# Learned estimates of DFT results for real and hypothetical materials

Calculations on LaTa2Ga (space group Imma) with ML-r2SCAN, quasi-harmonic to first order yield a mean linear thermal expansion at 300 K by r2SCAN of 8.2 10⁻⁶/K.
Calculations on AlHf3N (space group Pm-3m, #221) with ML-r2SCAN, quasi-harmonic to first order yield a mean linear thermal expansion at 300 K by r2SCAN of 6.3 10⁻⁶/K.
With ML-r2SCAN, quasi-harmonic to first order, we obtain for V3Mg2Cu2KO12 (space group C2/c, #15) a mean linear thermal expansion at 300 K by r2SCAN of 10.0 10⁻⁶/K.
With ML-r2SCAN, quasi-harmonic to first order, we obtain for Sc6PSe4 (space group C2/m, #12) a mean linear thermal expansion at 300 K by r2SCAN of 12.0 10⁻⁶/K.
Calculations on Sc6Al3V4Ni2 (space group Immm) with ML-r2SCAN, quasi-harmonic to first order yield a mean linear thermal expansion at 300 K by r2SCAN of 10.6 10⁻⁶/K.
Calculations on CoS (space group P6_3mc, #186) with ML-r²SCAN yield a mean linear thermal expansion at 300 K of 5.8 ppm/K.
With ML-r2SCAN, quasi-harmonic to first order, we obtain for Y6Sc9Ge4Pd3 (space group C2/m, #12) a mean linear thermal expansion at 300 K by r2SCAN of 10.8 10⁻⁶/K.
Calculations on NiN (space group P63/mmc) with ML-r2SCAN, quasi-harmonic to first order yield a mean linear thermal expansion at 300 K by r2SCAN of 8.6 10⁻⁶/K.
Calculations on ScHf2N2 (space group R-3m, #166) with ML-r²SCAN yield a mean linear thermal expansion at 300 K of 6.5 ppm/K.
Calculations on Ti2Rh9Zn (space group P4/mmm) with ML-r²SCAN yield a mean linear thermal expansion at 300 K of 9.5 ppm/K.
With ML-r2SCAN, quasi-harmonic to first order, we obtain for Ga2BaO4 (space group Fd-3m, #227) a mean linear thermal expansion at 300 K by r2SCAN of 9.8 10⁻⁶/K.
With ML-r²SCAN, we obtain for GaCu3 (space group Pm-3m, #221) a mean linear thermal expansion at 300 K of 17.0 ppm/K.
Calculations on Sr5GeAsP (space group Pna2_1, #33) with ML-r2SCAN, quasi-harmonic to first order yield a mean linear thermal expansion at 300 K by r2SCAN of 14.4 10⁻⁶/K.
With ML-r2SCAN, quasi-harmonic to first order, we obtain for Ti3B2Au2C (space group P-3) a mean linear thermal expansion at 300 K by r2SCAN of 9.0 10⁻⁶/K.
With ML-r²SCAN, we obtain for Zn5Zr3 (space group P4/mmm, #123) a mean linear thermal expansion at 300 K of 12.4 ppm/K.
Calculations on ScMgLiF6 (space group P4_2nm, #102) with ML-r2SCAN, quasi-harmonic to first order yield a mean linear thermal expansion at 300 K by r2SCAN of 17.6 10⁻⁶/K.